Estimates from a network trained on simulations for possibly hypothetical materials (not calculations):

Within ML-r2SCAN+rVV10, C2H3Cd2N3O5Te (C2/c) is found to have an E_CB2 − E_CB1 of 0.07 eV. Within ML-r2SCAN, Ba3GaO3 (P4/nmm) is found to have a V/N of 21.8 Å^3/atom. Within ML-r2SCAN, HfZr2Sr (P4mm) is found to have a shear-wave speed cs of 2.07 km s⁻¹. Cs5Na2Lu2I13Br4 (Fm-3m) was studied in ML-r2SCAN+rVV10, where its estimated minimum direct band gap equals 1.49 eV.